Surrogate-model predictions

With ML-estimated r2SCAN+rVV10, we obtain for a Ni3P(110) (I-4)/PtCoO2(0001) (R-3m) stack a W_sep of 4.4 J m-2.
With ML-estimated r2SCAN+rVV10, we obtain for a Zr3Ge(100) (P4_2/n)/Pd(111) (Fm-3m) stack a W_sep of 4.63 J m-2.
With ML-estimated r2SCAN+rVV10, we obtain for a SiC(100) (F-43m)/Ag2BaGeS4(001) (I-42m) stack a W_sep of 2.2 J m-2.
With ML-estimated r2SCAN+rVV10, we obtain for a PdTe2(0001) (P-3m1)/Ni2In3(10-10) (P-3m1) stack a W_sep of 1.44 J m-2.
Calculations on a Zn(0001) (P6_3/mmc)/Ba2ZnAs2(010) (Ibam) stack with ML-estimated r2SCAN+rVV10 (remark: this method failed a lab check: work of separation) yield a W_sep of 0.92 J m-2.
With ML-estimated r2SCAN+rVV10, we obtain for a VH2(111) (Fm-3m)/CaGa2As2(10-14) (R-3m) stack (remark: this method failed a lab check: work of separation) a W_sep of 0.84 J m-2.
Calculations on a ThCl4(001) (I4_1/amd)/NaBr(100) (Fm-3m) stack with ML-estimated r2SCAN+rVV10 yield a W_sep of 0.26 J m-2.
Calculations on a MnAs(10-10) (P6_3/mmc)/CdP2(100) (Pna2_1) stack with ML-estimated r2SCAN+rVV10 (remark: this method failed a lab check: work of separation) yield a W_sep of 0.69 J m-2.
Calculations on a Cu(100) (Fm-3m)/NbSe3(001) (P2_1/m) stack with ML-estimated r2SCAN+rVV10 yield a W_sep of 1.5 J m-2.
Calculations on a Mo5Si3(101) (I4/mcm)/CoPt(001) (P4/mmm) stack with ML-estimated r2SCAN+rVV10 yield a W_sep of 4.43 J m-2.
Calculations on P4/mbm V3B2(100) on I4/mmm ZrAl3(101) with ML-estimated r2SCAN+rVV10 yield a W_sep of 4.25 J m-2.
With ML-estimated r2SCAN+rVV10, we obtain for a RuO2(100) (P4_2/mnm)/PdSb2(100) (Pa-3) stack a W_sep of 1.14 J m-2.
With ML-estimated r2SCAN+rVV10, we obtain for a HgF2(110) (Fm-3m)/Ag2SiS3(001) (P2_1/c) stack a W_sep of 0.49 J m-2.
Calculations on a CuAl(001) (C2/m)/Al(110) (Fm-3m) stack with ML-estimated r2SCAN+rVV10 yield a W_sep of 2.54 J m-2.
Calculations on a BaAg2(011) (Imma)/Be(0001) (P6_3/mmc) stack with ML-estimated r2SCAN+rVV10 yield a W_sep of 1.7 J m-2.
Calculations on a C(111) (Fd-3m)/Ca3SiO(001) (Pnma) stack with ML-estimated r2SCAN+rVV10 yield a W_sep of 1.8 J m-2.
With ML-estimated r2SCAN+rVV10, we obtain for P63/mmc AuSn(10-11) on P63/mcm Y5Ge3(10-10) a W_sep of 2.73 J m-2.
With ML-estimated r2SCAN+rVV10, we obtain for Im-3m Mo(110) on R-3m NaTmS2(0001) (remark: this method failed a lab check: work of separation) a W_sep of 1.07 J m-2.
Calculations on a NaBr(100) (Fm-3m)/TiCoSb(100) (F-43m) stack with ML-estimated r2SCAN+rVV10 yield a W_sep of 0.82 J m-2.
Calculations on a ZrSiS(001) (P4/nmm)/Nb4N5(001) (I4/m) stack with ML-estimated r2SCAN+rVV10 yield a W_sep of 1.12 J m-2.
With ML-estimated r2SCAN+rVV10, we obtain for Pm-3m ScRh3(100) on Pm-3m TiRu(100) a W_sep of 5.73 J m-2.
Calculations on a HfSi(001) (Pnma)/MnIr(112) (P4/mmm) stack with ML-estimated r2SCAN+rVV10 yield a W_sep of 3.87 J m-2.
Calculations on a WC(10-10) (P-6m2)/Bi(01-12) (R-3m) stack with ML-estimated r2SCAN+rVV10 yield a W_sep of 1.6 J m-2.
Calculations on an ErMg(110) (Pm-3m)/IrGe4(10-11) (P3_121) stack with ML-estimated r2SCAN+rVV10 yield a W_sep of 2.74 J m-2.